These calculated values have been blurred a little, so none is exact.

Turning to the Ti_Zr–Sc_Zr pair in monoclinic ZrO2 (P21/c) (remark: the host may rearrange around Sc_Zr–Ti_Zr(+1); the host may rearrange around Sc_Zr–Ti_Zr(+2)), the approximate HSE06 hybrid DFT transition level above valence band (+2/+1) amounts to about 0.8 eV.
Within approximate HSE06 hybrid DFT, the transition level above valence band (-3/-5) for the Mg_Hf–Ga_Hf pair in HfZrO4 (Pc, alloy in an ordered configuration) (remark: some electrons of Ga_Hf–Mg_Hf(-5) may be the host's own; Ga_Hf–Mg_Hf(-5) may not be converged; the host may rearrange around Ga_Hf–Mg_Hf(-5)) comes to about 5.79 eV.
[approximate HSE06 hybrid DFT] The transition level above valence band (+1/0) for Bi on Si's site next to interstitial N in diamond cubic Si (Fd-3m) is -0.03 eV.
The entry for La on Hf's site next to Ti on Hf's site in HfSiO4 (I41/amd) records the approximate r2SCAN meta-GGA transition level above valence band (0/-1) as 0.16 eV.
Note that the approximate PBE0 transition level above valence band (-2/-4) for the Ba_Hf–Ba_Hf pair in monoclinic HfO2 (remark: Ba_Hf–Ba_Hf(-2) has rearranged away from the named sites) is 2.55 eV.
When the S_O–Mg_Hf pair in monoclinic HfO2 (P21/c) (remark: Mg_Hf–S_O(+6) may not be converged; Mg_Hf–S_O(+4) may not be converged) is treated with approximate r2SCAN meta-GGA, the transition level above valence band (+6/+4) is about 0.13 eV.
The predicted transition level above valence band (+2/+1) for the V_Si–V_N pair in sinoite (Si2N2O) (remark: v_N–v_Si can rearrange into a lower defect), using approximate r2SCAN meta-GGA, is about -0.58 eV.
Approximate r2SCAN meta-GGA puts the transition level above valence band (+3/+1) for C on Si's site next to a vacancy of N in β-Si3N4 (P63/m) (remark: C_Si–v_N can rearrange into a lower defect) at 0.05 eV.
For the Y_Hf–Ga_Hf pair in HfZrO4 (Pc, alloy in an ordered configuration) (remark: the host may rearrange around Ga_Hf–Y_Hf(+1); the host may rearrange around Ga_Hf–Y_Hf(0)), the approximate PBE0 transition level above valence band (+1/0) is about 1.62 eV.
Density functional theory with approximate PBE0 puts the transition level above valence band (-2/-4) for C on N's site next to P on Si's site in beta-Si3N4 (P63/m) (remark: some electrons of C_N–P_Si(-4) may be the host's own; C_N–P_Si(-4) may not be converged) at 6.2 eV.
The approximate HSE06 hybrid DFT transition level above valence band (-1/-3) for the V_Ge–F_O pair in alpha-quartz GeO2 (P3121) (remark: F_O–v_Ge(-3) may not be converged; F_O–v_Ge can rearrange into a lower defect) is about 4.82 eV.
The approximate r2SCAN meta-GGA transition level above valence band (-3/-4) for the V_Al–C_Al pair in corundum (Al2O3) (remark: C_Al–v_Al(-3) may not be converged; C_Al–v_Al(-4) may not be converged) is 5.73 eV.
Applied to the V_P–Si_Ga pair in cubic GaP (remark: Si_Ga–v_P can rearrange into a lower defect), approximate HSE06 hybrid DFT gives the transition level above valence band (0/-1) as 1.80 eV.
The transition level above valence band (-1/-2) for W on Hf's site next to Y on Zr's site in HfZrO4 (Pc, an ordered alloy), according to approximate r2SCAN meta-GGA, is 4.02 eV.
Note on Ge on Si's site next to Hf on Si's site in β-Si3N4 (P63/m): transition level above valence band (0/-2) with approximate PBE0 is 4.70 eV.
The transition level above valence band (+4/+3) that approximate PBE0 assigns to the V_N–S_N pair in 2H-AlN (remark: S_N–v_N(+4) may not be converged) is about 1.22 eV.
At the approximate HSE06 hybrid DFT level, the transition level above valence band (-1/-2) for Ca on Al's site next to N on O's site in α-Al2O3 (R-3c) is 4.72 eV.
For reference, the approximate HSE06 hybrid DFT transition level above valence band (0/-1) for Ti_Si in 4H-SiC (P63mc) is about 2.6 eV.
